Approximate values: calculated results with some random noise added.

In the approximate r2SCAN+rVV10 with HSE06 band edges description of Fm-3m SnF3(100) on F-43m AlSb(100), the conduction band discontinuity ΔE_c (positive if higher in SnF₃) is about -0.1 eV.
As for the SiGe (110) [F4̄3m]/Sr₂B₂O₅ (001) [P2₁/c] heterointerface, the conduction band discontinuity ΔE_c (positive if higher in SiGe) with approximate r2SCAN+rVV10 with HSE06 band edges comes out at -0.1 eV.
With exchange and correlation described by approximate r2SCAN+rVV10 with HSE06 band edges, the conduction band discontinuity ΔE_c (positive if higher in La₂O₂Te) for I4/mmm La2O2Te(101) on Pnma MoO3(100) is about 1.29 eV.
For the Ga₂AsP (112) [P4̄m2] [zincblende (110)]/Dy₂O₃ (110) [Ia3̄] heterointerface (remark: 4f levels left out), approximate r2SCAN+rVV10 with HSE06 band edges gives the conduction band discontinuity ΔE_c (positive if higher in Ga₂AsP) as -0.70 eV.
System: the CaCN₂ (011̄2) [R3̄m]/AlInN₂ (100) [Pmc2₁] [wurtzite (11-20)] heterointerface; functional: approximate r2SCAN+rVV10 with HSE06 band edges; conduction band discontinuity ΔE_c (positive if higher in CaCN₂): 1.92 eV.
For Pnma Sb2Se3(100) on Pca21 CoAsS(010), approximate r2SCAN+rVV10 with HSE06 band edges gives the conduction band discontinuity ΔE_c (positive if higher in Sb₂Se₃) as -0.6 eV.
The approximate r2SCAN+rVV10 with HSE06 band edges result for the conduction band discontinuity ΔE_c (positive if higher in GeSe) of the GeSe (001) [Pnma]/Sb₂Te₂Se (0001) [R3̄m] heterointerface is about 1.2 eV.
As for the Sm₂O₂Te (101) [I4/mmm]/ZrSiO₄ (100) [I4₁/amd] heterointerface (remark: 4f levels left out), the conduction band discontinuity ΔE_c (positive if higher in Sm₂O₂Te) with approximate r2SCAN+rVV10 with HSE06 band edges comes out at -1.01 eV.
